# A fitted model's guesses for possibly hypothetical materials (not first-principles results)

Within ML-r2SCAN, Na2PbS2 (P-3m1) (temperature: 300) is found to have an average lattice thermal conductivity κL at 300 K without isotope scattering (Boltzmann transport equation, r2SCAN) of 1.19 W/(m·K). Within ML-r2SCAN, CaH2 (Pnma) (at 300 K) is found to have a lattice thermal conductivity without isotope scattering of 12.7 W/(m·K). Within ML-r2SCAN, Ba3TeO6 (#88) (at T = 300 K) is found to have a lattice thermal conductivity without isotope scattering of 1.03 W/(m·K). Tl2ZnCl8 (C2/m) (temperature: 300) was studied in ML-r2SCAN+rVV10, where its average lattice thermal conductivity κL at 300 K without isotope scattering (Boltzmann transport equation, r2SCAN) equals 0.68 W/(m·K). Within ML-r2SCAN+U, MgMnSi2O6 (C2/c) (at 300 K) is found to have a lattice thermal conductivity without isotope scattering of 5.8 W/(m·K). Within ML-r2SCAN+rVV10, MgSeO4 (#152) is found to have an average lattice thermal conductivity κL at 300 K without isotope scattering (Boltzmann transport equation, r2SCAN) of 1.75 W/(m·K). Li3LaSe3 (#148) was studied in ML-r2SCAN, where its average lattice thermal conductivity κL at 300 K without isotope scattering (Boltzmann transport equation, r2SCAN) equals 2.78 W/(m·K). Within ML-r2SCAN+rVV10, BaTe2 (#15) (at T = 300 K) is found to have a lattice thermal conductivity without isotope scattering of 1.30 W/(m·K). Within ML-r2SCAN, ZnRh2O4 (Fd-3m) (at 300 K) is found to have a lattice thermal conductivity without isotope scattering of 56 W/(m·K). Within ML-r2SCAN, Mo4SiO8 (F-43m) (at 300 K) is found to have a lattice thermal conductivity without isotope scattering of 31.0 W/(m·K). RbCa5Tl2Br13 (#14) (at T = 300 K) was studied in ML-r2SCAN+rVV10, where its lattice thermal conductivity without isotope scattering equals 0.36 W/(m·K). Ba2AgScS4 (#123) (at T = 300 K) was studied in ML-r2SCAN, where its lattice thermal conductivity without isotope scattering equals 1.31 W/(m·K). Within ML-r2SCAN, ScTa7O19 (#1) (temperature: 300) is found to have an average lattice thermal conductivity κL at 300 K without isotope scattering (Boltzmann transport equation, r2SCAN) of 4.1 W/(m·K). CaWON2 (#145) (temperature: 300) was studied in ML-r2SCAN, where its average lattice thermal conductivity κL at 300 K without isotope scattering (Boltzmann transport equation, r2SCAN) equals 4.9 W/(m·K). Within ML-r2SCAN+rVV10, K6Sc6Te3WSe3S18 (#2) (at T = 300 K) is found to have a lattice thermal conductivity without isotope scattering of 0.95 W/(m·K). Within ML-r2SCAN+U, SmMn(SeO3)2N (#2) (at T = 300 K) is found to have a lattice thermal conductivity without isotope scattering of 1.77 W/(m·K).